Compound	Symmetry	Method	Absorption of a small sphere in water (400 to 700 nm) [μm²/μm³]
CaY2Cu9	R-3m	ML-DFT (r2SCAN)	24.9
rhombohedral Cu₂PtBiNi₄	R3̄m	ML-DFT (r2SCAN)	17.8
monoclinic TiCr₂Se₄	C2/m	ML-DFT (r2SCAN)	9.7
tetragonal PbPtSr₂O₆	P4₂/mnm	ML-DFT (r2SCAN)	11.1
rhombohedral Ni₈YSr₃	R3m	ML-DFT (r2SCAN)	19.2
trigonal W₅Ta₄	P3̄m1	ML-DFT (r2SCAN)	12.5
orthorhombic Ir₂CoHf₆	Amm2	ML-DFT (r2SCAN)	13.6
hexagonal Ga₂Pd₄ZrSr	P6̄m2	ML-DFT (r2SCAN)	21.0
hexagonal Al₄Ti₃Sc₉C₈	P6₃/mmc	ML-DFT (r2SCAN)	16.9
Sr2Ru6Bi3	C2/m	ML-DFT (r2SCAN)	12.7
YAg2Mg10	Fmmm	ML-DFT (r2SCAN)	13.3
rhombohedral ZnNi₂La₂	R3̄m	ML-r2SCAN+rVV10	16.2
hexagonal Sn₃Ga₃Sc₂Zr₁₄N₉	P6̄m2	ML-DFT (r2SCAN)	16.1
orthorhombic Pd₅SrP₂	Immm	ML-DFT (r2SCAN)	21.6
Ni3Bi2	Ibam	ML-DFT (r2SCAN)	15.5
orthorhombic Pd₃AgZnCa₁₂Sr₃	Cmmm	ML-DFT (r2SCAN)	58.2